| Crystal | Space group | Case | Functional | Remark | Result |
|---|---|---|---|---|---|
| Fe4N(111)/MoSe2(0001) interface | - | - | ML-r2SCAN+rVV10 | - | interface dipole (ID) 0.33 eV |
| Gd3Al2 | C2/m | - | ML-r²SCAN | - | normalized volume derivative of the magnetic moment, (V/M)(dM/dV) 0.07 |
| Ca2TaO3N | Cmc21 | - | ML-r²SCAN | - | largest longitudinal piezoelectric modulus d 18.4 pC/N |
| Y2Ni7Zn3 | P2/m | - | ML-r²SCAN | - | absorption cross section per particle volume (C_abs/V) for a small sphere immersed in water, 400 to 700 nm 19.5 μm²/μm³ |
| amorphous Fe-B-Mo (14 at.% B and 6 at.% Mo, balance Fe) | - | - | ML-r²SCAN | a learned potential made the glass | average number of nearest neighbors per atom 12.4 |
| Cd2Ru3Se8 | C2/m | - | ML-r²SCAN | - | largest site-resolved magnetic moment 0.92 Bohr magnetons |
| Na3PaOSe3 | Cmc21 | - | ML-r2SCAN shifted to the HSE06 gap | - | limiting efficiency of a 0.5-micrometre-thick solar cell based on the direct absorption spectrum 5.9 % |
| Rb2Sn3O6 | P4mm | - | ML-r2SCAN+rVV10 | - | predicted min. direct gap 2.08 eV |
| SrMnF4 | Cmcm | - | ML-r2SCAN+U shifted to the HSE06 gap | - | 589 nm birefringence 0.0141 |
| Mg4WMn5 | P4/mmm | - | ML-r²SCAN | - | single-crystal elastic constant C66 54.9 GPa |
| Ir4Zn | I4/m | - | ML-r²SCAN | - | ε_2^inter(1.25 eV) 63 |
| LiFeF3 | Cmcm | at 300 K | ML-r2SCAN+U | - | lattice thermal conductivity including grain-boundary scattering (100 nm grains) 3.31 W/m-K |
| Cd3In2Te6 | R3 | - | ML-r2SCAN with spin–orbit coupling | - | band gap E_g including spin-orbit coupling (r2SCAN) 0.94 eV |
| Y3ZrNbN3 | P4/mmm | - | ML-LDA | - | total density of states (TDOS) at E_F 0.444 per eV per atom |
| Ag2HgSnTe4 | R3m | - | ML-r2SCAN+rVV10 | - | phonon free energy F_ph(50 K) 14.0 meV atom⁻¹ |
| U3NiRu2Fe3 | P-1 | - | ML-r²SCAN | - | total density of states (TDOS) at E_F 1.00 per eV per atom |
| Tb2PtAl2 | P4/mbm | - | ML-r²SCAN | - | ε_2^inter(0.5 eV) 44.6 |
| Mn2Zn2Si | P4/mbm | - | ML-r²SCAN | - | dielectric loss factor ε″ at 633 nm wavelength 23.6 |
| BaPd2Ga2 | I4/mmm | (213) surface | ML-r²SCAN | - | isotropic part of the surface stress tensor (positive for tension) 0.49 N/m |
| Ag2NiGeO4 | Fmm2 | - | ML-r²SCAN | - | Weiss temperature θ_W -21 K |
| Heusler Co2VAl | - | - | ML-r²SCAN | - | K 212 GPa |
| Sr2Pt4InAl3 | P-4m2 | - | ML-r²SCAN | - | optical reflectivity R at 550 nm 66.0 % |
| MgScVCo | P4mm | - | ML-r²SCAN | - | Ranganathan–Ostoja-Starzewski anisotropy index 0.40 |
| Ca5LaAu6 | Cmmm | - | ML-r²SCAN | - | bare intraband plasma frequency ħω_p 4.98 eV |